Q: What does ML-r²SCAN + spin-orbit coupling give for SrSb₂O₄ (#12)?
A: The valence-band spin-splitting coefficient α is 0.0000 eV Å.

Task: estimate the ML-r²SCAN + spin-orbit coupling result for BeBi₂O₄ (#63).
Answer: valence-band spin-splitting coefficient α 0.0000 eV Å

Task: estimate the ML-r²SCAN + spin-orbit coupling result for YCuOS (P3m1).
Answer: valence-band spin-splitting coefficient α 0.0722 eV Å

Task: estimate the ML-r²SCAN + spin-orbit coupling result for C₆F₈As₂O₃ (#2).
Answer: valence-band spin-splitting coefficient α 0.0000 eV Å

Q: What does ML-r²SCAN + spin-orbit coupling give for NaErTaN₃O₁₂ (#14)?
A: The valence-band spin-splitting coefficient α is 0.0000 eV Å.

Task: estimate the ML-r²SCAN + spin-orbit coupling result for C16H16Br2O2 (P-1).
Answer: valence-band spin-splitting coefficient α 0.0000 eV Å

Q: What does ML-r²SCAN + spin-orbit coupling give for Ca₃SO₆ (#14)?
A: The valence-band spin-splitting coefficient α is 0.0000 eV Å.

Task: estimate the ML-r²SCAN + spin-orbit coupling result for H₃Pb₃C₃NO₂F₂ (#2).
Answer: valence-band spin-splitting coefficient α 0.0000 eV Å

Task: estimate the ML-r²SCAN + spin-orbit coupling result for Ac₄B₆O₁₅ (#15).
Answer: valence-band spin-splitting coefficient α 0.0000 eV Å

Task: estimate the ML-r²SCAN + spin-orbit coupling result for RuGa₃ (#136).
Answer: valence-band spin-splitting coefficient α 0.0001 eV Å

Q: What does ML-r²SCAN + spin-orbit coupling give for FrNbH2Cl8 (P-1)?
A: The valence-band spin-splitting coefficient α is 0.0000 eV Å.

Q: What does ML-r²SCAN + spin-orbit coupling give for C₇Li₈P₂OS₂ (#2)?
A: The valence-band spin-splitting coefficient α is 0.0000 eV Å.

Task: estimate the ML-r²SCAN + spin-orbit coupling result for V₁₅H₉Br₃N₂O₄Se (#2).
Answer: valence-band spin-splitting coefficient α 0.0000 eV Å

Q: What does ML-r²SCAN + spin-orbit coupling give for K₂GaSiRh₂O₇ (#143)?
A: The valence-band spin-splitting coefficient α is 0.0974 eV Å.

Task: estimate the ML-r²SCAN + spin-orbit coupling result for C₆H₁₄ClFO₃Zn (#2).
Answer: valence-band spin-splitting coefficient α 0.0000 eV Å

Task: estimate the ML-r²SCAN + spin-orbit coupling result for C₁₀H₁₀Br₂Cl₄N₂O₂U (#12).
Answer: valence-band spin-splitting coefficient α 0.0000 eV Å

Q: What does ML-r²SCAN + spin-orbit coupling give for Ca₄N₂S (#148)?
A: The valence-band spin-splitting coefficient α is 0.0000 eV Å.

Q: What does ML-r²SCAN + spin-orbit coupling give for FrNaO (#129)?
A: The valence-band spin-splitting coefficient α is 0.0000 eV Å.

Q: What does ML-r²SCAN + spin-orbit coupling give for Na4(H3SbO4)(HSO4)2(SO4) (P-1)?
A: The valence-band spin-splitting coefficient α is 0.0000 eV Å.

Q: What does ML-r²SCAN + spin-orbit coupling give for C13H18N4O2S (P-1)?
A: The valence-band spin-splitting coefficient α is 0.0000 eV Å.

Task: estimate the ML-r²SCAN + spin-orbit coupling result for K₃Y₃TiS₈ (#166).
Answer: valence-band spin-splitting coefficient α 0.0000 eV Å

Task: estimate the ML-r²SCAN + spin-orbit coupling result for Ba₄PNTe (#63).
Answer: valence-band spin-splitting coefficient α 0.0000 eV Å

Task: estimate the ML-r²SCAN + spin-orbit coupling result for Na₂RaS₂ (#166).
Answer: valence-band spin-splitting coefficient α 0.0000 eV Å

Q: What does ML-r²SCAN + spin-orbit coupling give for RbCO₂N₄ (#15)?
A: The valence-band spin-splitting coefficient α is 0.0000 eV Å.